Surrogate-model predictions for known or invented materials

Task: estimate the ML-r2SCAN result for K2AgVTe4 [Fddd].
Answer: high-frequency dielectric constant ε∞ (r2SCAN) 7.3

Q: What does ML-r2SCAN give for Rb3AcV2O8 [P-3m1, trigonal]?
A: The high-frequency dielectric constant ε∞ (r2SCAN) is 3.0.

Q: What does ML-r2SCAN+U and HSE06 give for pentasodium aluminate [P21/m, monoclinic]?
A: The high-frequency dielectric constant is 2.5.

Q: What does ML-r2SCAN give for AgGa5Se8 [P-42m, tetragonal]?
A: The high-frequency dielectric constant ε∞ (r2SCAN) is 7.1.

Q: What does ML-r2SCAN give for LaLu4PaC2O14 [Pm, monoclinic]?
A: The high-frequency dielectric constant ε∞ (r2SCAN) is 4.0.

Q: What does ML-r2SCAN give for GaAlAsP [R3m, rhombohedral]?
A: The high-frequency dielectric constant is 9.

Q: What does ML-HSE06, on the structure from r2SCAN+U give for BiNiO(SbO4) [P-1, triclinic]?
A: The high-frequency dielectric constant is 4.4.

Task: estimate the ML-r2SCAN result for Y8RuSi7O28 [Cm].
Answer: high-frequency dielectric constant 3.4

Q: What does ML-HSE06 give for La2MoO6 [Ccce, orthorhombic]?
A: The high-frequency dielectric constant is 4.0.

Task: estimate the ML-r2SCAN+U and HSE06 result for Lu3GaSb3O12 [P21/c, monoclinic].
Answer: high-frequency dielectric constant 4.4

Q: What does ML-HSE06 give for MnTiHfO6 [P42nm, tetragonal]?
A: The high-frequency dielectric constant is 5.9.

Task: estimate the ML-HSE06, on the structure from r2SCAN+rVV10 result for BaSrAg4Se4 [P1, triclinic].
Answer: ε∞ (HSE06) 6.8

Q: What does ML-r2SCAN and r2SCAN+rVV10 give for CaTl6Cu2Se6O18 [C2/m]?
A: The high-frequency dielectric constant is 4.5.

Q: What does ML-r2SCAN give for Gd2InSbO7 [Imma, orthorhombic]?
A: The high-frequency dielectric constant is 4.1.

Q: What does ML-r2SCAN give for RbZnBrCl2 [Pnma, orthorhombic]?
A: The high-frequency dielectric constant ε∞ (r2SCAN) is 2.7.

Task: estimate the ML-HSE06 result for FeRuO4 [P21/c, monoclinic].
Answer: high-frequency dielectric constant 10

Q: What does ML-r2SCAN give for Ba3Al3P5 [R-3c, rhombohedral]?
A: The high-frequency dielectric constant is 7.2.

Q: What does ML-HSE06 give for MgGaBSe4 [I-4, tetragonal]?
A: The high-frequency dielectric constant is 5.8.

Q: What does ML-r2SCAN give for NiSO3·5H2O [P1]?
A: The high-frequency dielectric constant is 2.5.

Task: estimate the ML-HSE06 result for Sc3InSe6 [Cmc21, orthorhombic].
Answer: high-frequency dielectric constant 8

Q: What does ML-HSE06 give for Cs3SbS4 [Pnma]?
A: The high-frequency dielectric constant is 3.5.

Q: What does ML-HSE06 give for LiMnSb [P4/nmm, tetragonal]?
A: The high-frequency dielectric constant is 9.

Q: What does ML-HSE06, on the structure from r2SCAN+U give for MgNiSiO4 [Pnma]?
A: The high-frequency dielectric constant is 3.1.

Q: What does ML-r2SCAN give for Na4InO2F3 [R3m, rhombohedral]?
A: The high-frequency dielectric constant is 2.5.